Machine-learning estimates, not calculations

1. zinc-blende SiGe, Ga on Si's site next to Y on Si's site, an ordered alloy: surrogate HSE06 (remark: shallow levels aren't counted) -1/-2 thermodynamic level (from VBM) 0.54 eV
2. monoclinic HfO2, Be replacing a Hf atom paired with substitutional Mo on the Hf sublattice: estimated HSE06 (remark: shallow levels aren't counted) transition level for -2/-3 relative to the VBM 4.99 eV